Estimates, from a fitted model

# ML-estimated dielectric constant ε_∞; ML-estimated thermal conductivity [W m⁻¹ K⁻¹]; ML-estimated atomic volume Ω [Å³ per atom]; ML-estimated melting point [kelvins]; ML-estimated static dielectric constant
InAsO4 | 3.30, 10.6, 12.81, 1523, 8.9
Mg4GaN3O (space group Pbca, No. 61) | 4.10, 5.7, 11.54, 1849, 10.9
Te0.7Se0.3 | 19.4, 1.39, 31.0, 654, 33.5
P0.96Pt0.04 | 11.6, 11.2, 19.70, 926, 12.8
MnAg2S2 | 7.8, 0.57, 19.09, 1196, 17.0
Bi0.19MnSb1.81Te4 (space group R-3m, No. 166) | 31.5, 1.14, 30.3, 898, 96
Ga0.82In0.18N | 5.3, 28.4, 12.10, 2005, 10.5
ZrZnO3 | 4.25, 4.60, 11.49, 1924, 22.3
Re2O(VO4)2 | 8.5, 5.8, 11.33, 1509, 24.0
AsF3 (arsenic trifluoride) | 2.27, 1.29, 16.48, 299, 8.4
Gd5Lu3Ir4S20 | 9.2, 1.82, 19.87, 1779, 18.1
CaPb3Ti4O12 | 6.0, 1.74, 12.42, 1466, 233
Al0.7In0.3N | 4.68, 19.8, 11.74, 2210, 9.9
Al0.28In0.04B0.68N0.9O0.1 | 3.79, 10.6, 10.26, 1687, 8.3
Fe3SnF12 | 2.36, 3.26, 13.53, 932, 7.4
In0.76B0.24As | 12.4, 5.3, 23.9, 1133, 15.5
BaLu2Cd2Se6 | 6.3, 0.82, 27.0, 1496, 13.9
HI3 | 6.0, 0.99, 34.6, 319, 6.0
PN (phosphorus mononitride) | 5.6, 48.0, 13.00, 907, 9.9
K9LiTa4SiS17 | 4.11, 0.79, 26.8, 1090, 8.5
HBr3 | 4.21, 0.90, 26.9, 231, 4.90
YHfO3 | 4.43, 8.4, 12.78, 2671, 17.2
KNdScOF5 | 2.53, 1.78, 14.32, 1496, 11.3
Cs4Co2Ga6Se13 | 4.92, 1.00, 29.4, 1147, 8.7